Neural-network predictions for materials that may not exist (not calculations).

ZrP₂H₂₀C₃₀Br₂O₆ [P2₁/c] was studied in ML-r2SCAN+rVV10, where its hole effective mass m_p* equals 6.1 m_e.

Within ML-r2SCAN+rVV10, LiBiTe₂ [Fdd2] is found to have a hole effective mass m_p* of 0.35 m_e.

Na₄UO₂(GeO₃)₃ [P2₁/c] was studied in ML-r²SCAN, where its hole effective mass m_p* equals 9.6 m_e.

Within ML-HSE06 with spin-orbit coupling where it matters, averaged at 300 K, over all directions, CuSb₃P₂S₂ [Pmc2₁] (carriers: holes) is found to have an average effective mass of holes with the HSE06 hybrid functional of 0.64 m_e.

LuBi₇Br₂₄ [I4̄] was studied in ML-r2SCAN+rVV10, where its hole effective mass m_p* equals 5.0 m_e.

AlSnAuCl₆ [P2₁/m] was studied in ML-r²SCAN, where its hole effective mass m_p* equals 1.99 m_e.

Ca₂La₂Fe₃SbO₁₂ [P1̄] was studied in ML-r2SCAN+U, where its hole effective mass m_p* equals 1.45 m_e.

Ag₂CdSiTeSe₃ [Cm] was studied in ML-r2SCAN+rVV10, where its hole effective mass m_p* equals 0.70 m_e.